Machine-learning estimates for possibly hypothetical materials:

compound & symmetry & system & functional & remark & result \\
\hline
monoclinic Ge2AsS2 & C2/m, monoclinic & - & ML-r2SCAN meta-GGA & - & bulk modulus 28.0 GPa \\
β′-LiZr2P3O12 & - & - & ML-HSE06 hybrid DFT & - & predicted band gap 6.40 eV \\
orthorhombic Rb2SrVO9P2 & Pnma, orthorhombic & - & ML-r²SCAN+U & - & hole mass 23.3 m_e \\
orthorhombic NaBa3Ge5Pa3O21 & Cmc21, orthorhombic & - & ML-r2SCAN meta-GGA & - & mean lattice thermal conductivity with one isotope of each element at 300 K by the Boltzmann equation in r2SCAN 1.19 W/(m K) \\
orthorhombic Ga4Rh2Au2Y3 & Immm, orthorhombic & - & ML-r2SCAN meta-GGA & - & shear modulus 43.9 GPa \\
monoclinic Si8C & C2/c, monoclinic & - & ML-r2SCAN meta-GGA & - & energy of formation 0.07 eV/atom \\
monoclinic W2ScTlO8 & P2/c, monoclinic & - & ML-r2SCAN meta-GGA & - & energy of formation -2.51 eV/atom \\
monoclinic CoSe4 & C2/c, monoclinic & - & ML-r²SCAN+rVV10 & - & bulk modulus 32.3 GPa \\
Dy5NiPb3 & P63/mcm & - & ML-r2SCAN meta-GGA & - & bulk modulus 65 GPa \\
Pb2LuTaO6 & R3 & - & ML-r²SCAN and r²SCAN+rVV10 & - & electronic permittivity 5.43 \\
rhombohedral RhFe3O6 & R3, rhombohedral & V_O^{0}, O-rich chemical potentials & ML-r2SCAN meta-GGA & - & defect formation energy 3.59 eV \\
Ag4PdTeO6 & P-1 & - & ML-r²SCAN+U & - & hole mass 2.75 m_e \\
amorphous Ti86W14 oxide & - & - & ML-r²SCAN+rVV10 & a learned potential made the glass & Young's modulus 101 GPa \\
Mg4Ta2WAu5 & R3m & - & ML-r2SCAN meta-GGA & - & phonon-limited resistivity at 300 K 22.9 μΩ cm \\
cubic BeZn3Se4 & P-43m, cubic & V_Se^{0}, Se-rich chemical potentials & ML-r²SCAN+rVV10 & - & defect formation energy 3.73 eV \\
tetragonal CrGdO4 & I4122, tetragonal & - & ML-HSE06 hybrid DFT & - & electronic permittivity 4.17 \\
monoclinic Y3Nb2Hf3Se & Cm, monoclinic & - & ML-r2SCAN meta-GGA & - & energy of formation -0.31 eV/atom \\
Si1−xGex (x = 0.5)/ZnxMg1−xS (x = 0.125), strained to Si0.40625Ge0.59375 (001) & - & - & ML-HSE06 with spin–orbit coupling & this method failed a lab check & hole barrier from the first layer into the second 2.34 eV \\
AuSb2F12 & P-1 & - & ML-HSE06 hybrid DFT & - & electronic permittivity 2.26 \\
monoclinic GeZr2O6 & C2/c, monoclinic & migration of the O vacancy, ion charge: -2, path: the easiest & ML-r²SCAN on a learned potential's paths & - & migration barrier 0.62 eV \\
Sc4TiSiO4(AsO4)4 & I41/a & - & ML-r2SCAN meta-GGA & - & shear modulus 80 GPa \\
ZnScCrS4 & Imma & - & ML-r2SCAN meta-GGA & - & mean electron mass 0.53 m_e \\
Hf8Co5 & P21/c & neutral Co vacancy, Co-rich & ML-r2SCAN meta-GGA & - & defect formation energy 1.39 eV \\
largely disordered LuTi on a-Al2O3, with 2 O/nm² at the interface & - & - & ML-r2SCAN meta-GGA & a learned potential made the glass & unrelaxed work of separation 4.36 J/m² \\